Predictions of a model fitted to DFT for materials that may not exist (not calculations):

compound; space group; system; theory; remark; result
Al(111)/ScPO4(100); -; -; ML-r2SCAN+rVV10 with HSE06 band edges; -; electron barrier 1.55 eV
HgTcO3; Fd-3m; neutral O vacancy, O-rich; ML-DFT (r2SCAN); -; defect formation energy 2.96 eV
In3AlHf9Si4Ge2; I4/mcm; -; ML-DFT (r2SCAN); -; energy of formation -0.62 eV/atom
CaAs2O6; P-31m; -; ML-r2SCANh; -; electronic permittivity 3.24
Ba4SrZn; P4/mmm; (110) surface; ML-DFT (r2SCAN); -; adsorption energy of OH by r2SCAN -2.34 eV
Ge/Al0.25Ga0.75As0.4375P0.5Sb0.0625 on Ge(110); -; -; ML-HSE06+SOC; this method failed a lab check; hole barrier from the first layer into the second 0.81 eV
ZnGeB2O6; R-3; -; ML-DFT (r2SCAN); -; bulk modulus 186 GPa
InPr3N4; I4/mmm; -; ML-r2SCAN, without spin-orbit coupling, averaged at 300 K, over all directions; -; mean hole mass 0.58 mₑ
EuTa7O19; P1; -; ML-hybrid DFT (HSE06); -; predicted band gap 2.93 eV
double perovskite InCa2SbO6; -; -; ML-DFT (PBEsol); -; bulk modulus 153 GPa
Zn5Mn15Mg2N16; C2/m; -; ML-DFT (r2SCAN); -; shear modulus 79 GPa
AlO2H; R3m; -; ML-DFT (PBEsol); -; predicted band gap 5.68 eV
crystalline CuRh on amorphous HfO2; -; -; ML-DFT (r2SCAN); a learned potential made the glass; unrelaxed work of separation 1.23 J/m²
Cr3KO8; C2/m; (001) facet, from the bulk band edges; ML-hybrid DFT (HSE06); -; ionization energy 6.17 eV
ordered Mg3Ga0.5Al0.5; P4/mmm; -; ML-DFT (r2SCAN); -; plasma frequency 7.72 eV
Ag2Ti4B2O19; P-1; -; ML-r2SCAN+rVV10; -; mean electron mass 4.6 m_e
BaSn0.5Ge0.5O3/SrZr0.75Hf0.25O3 (substrate: PbZrO3(001)); -; -; an ML model of a dielectric-dependent hybrid+SOC; this method failed a lab check; electron barrier from the first layer into the second 3.81 eV
PbGaO4B; P-1; -; ML-DFT (r2SCAN); -; bulk modulus 63 GPa
CrZn3ScSrO7; Cmmm; (100) facet, from the bulk band edges; ML-DFT (r2SCAN); -; ionization energy 4.74 eV
Sn2CaSrO6; Pmmn; (103) facet; ML-DFT (r2SCAN); -; ionization energy 5.42 eV
YMgAgTe3; Cm; (010) facet; an ML model of the study of adsorption in HSE06 (starting from r2SCAN's structures); -; adsorption energy of CO by HSE06 -0.49 eV
Si3Cl8; F-43c; -; ML-r2SCAN+rVV10; -; mean electron mass 3.3 m_e
crystalline Zr3WC4 on a-ZrO2; -; -; ML-DFT (r2SCAN); "a learned potential made the glass; this method failed a lab check"; effective work function 3.96 eV
amorphous W58Ir36Zr6 alloy; -; -; ML-DFT (r2SCAN); a learned potential made the glass; density 16.39 g/cm³
amorphous Ba67S27Zr6 oxide; -; -; ML-r2SCAN+rVV10; a learned potential made the glass; formation energy -2.88 eV/atom
ZnHg3Mg8Se12; P1; (100) facet; ML-DFT (r2SCAN); -; surface energy 0.43 J/m2
a-Te15Ge7Se78; -; -; ML-DFT (r2SCAN); a learned potential made the glass; static dielectric constant 11.9
amorphous 58ZrO2–13.6Sc2O3–9.9Al2O3–18.5SiO2 (mol%); -; -; ML-r2SCAN+rVV10; a learned potential made the glass; formation energy -3.51 eV/atom
amorphous Mg65Ir27Pt8 alloy; -; -; ML-DFT (r2SCAN); "a learned potential made the glass; the modulus is about 15% above a fully relaxed glass's"; Young's modulus 79 GPa
a-Ge22As44Se27Te7; -; -; ML-r2SCAN+rVV10; a learned potential made the glass; density 4.71 g/cm³
Ag2NiZr2O6; I213; -; ML-DFT (r2SCAN); -; mean electron mass 0.63 m_e
Cu3Au(111)/NbN(110); -; -; ML-r2SCAN+rVV10; this method failed a lab check; work of separation 2.75 J/m²